ML estimates for materials that may not exist (not simulated directly)

At the ML-r2SCAN+U level, CsY(SO4)2 [P-3] (at 300 K) shows a phonon frequency below which 50% of the heat is carried of 42.6 cm-1. According to ML-r2SCAN, In5Ti6 [P63/mmc, #194] has a longitudinal speed of sound of 5.05 km s⁻¹. According to ML-r2SCAN, Ir4Sr2GeAs3 [P-4m2, #115] has an interband imaginary permittivity ε″ at 1.25 eV of 29.9. At the ML-r2SCAN+rVV10 level, MgTi3O3 [Pmma, #51] shows an elastic constant C13 of 93 GPa. At the ML-r2SCAN+U level, NiSb2O6 [P42/m] shows an elastic constant C12 of 145 GPa. At the ML-r2SCAN+rVV10 level, LaAlSe3 [Pnma] shows a mdh* of 1.04 m₀. According to ML-revTPSS, NiV3NbSc [R3m, #160] has a largest site-resolved magnetic moment of 0.266 Bohr magnetons. According to ML-r2SCAN, Mg2Y2O5 [R32, #155] has a crystallographic density Dx of 4.53 g/cm³. According to ML-r2SCAN, Pt2As3 [R-3c] has a θ_Debye of 273 K. According to ML-r2SCAN+rVV10 with HSE06 band edges, P6322 BaAl2O4(0001) on Pm-3m SrZrO3(110), fit 2 has a band offset CBM(BaAl2O4) − CBM(SrZrO3) of 0.11 eV. According to ML-r2SCAN+U, Ca2CoReO6 [P21/c] has a Debye temperature from the mean lattice vibrational frequency of 634 K. At the ML-r2SCAN+rVV10 level, CoCs3Cl5 [I4/mcm, #140] shows an energy separation to the next conduction band of the same spin of 0.00 eV. At the ML-r2SCAN level, AuNiB [Cmcm, #63] shows an electronic DOS at the Fermi energy of 0.297 per eV per atom. According to ML-r2SCAN, CaNb2CoTl2Al3 [Amm2] has a cell volume per atom of 19.1 A^3/atom. According to ML-r2SCAN shifted to the HSE06 gap, Al7O2F17 [Cc, #9] has a refractive index at 589 nm for light polarized along c of 1.41. According to ML-r2SCAN, V4Mg2Sr3 [C2/m, #12] has a B/G of 1.93.